Task: estimate the ML model of the study of adsorption in HSE06 (starting from r²SCAN's structures) result for the (001) Fe₃Mg₄Ga surface (space group #47).
Answer: HSE06 adsorption energy of NH₃ -0.61 eV

Task: estimate the ML-RPBE result for the (101) W₂V surface (space group #140).
Answer: energy of oxygen adsorption with the revised Perdew–Burke–Ernzerhof (RPBE) functional -2.06 eV